Rough figures, taken from calculations and perturbed at random

When the Ta_Hf–N_i complex in monoclinic HfO2 is calculated with approximate HSE06 hybrid DFT (remark: Ta_Hf–N_i can rearrange into a lower defect), the (0/+2) charge transition level above the VBM is 2.79 eV.

We ran approximate HSE06 hybrid DFT on the O_i–O_i complex in β-Ga2O3 in C2/m and found that its (0/+2) charge transition level above the VBM is 0.91 eV.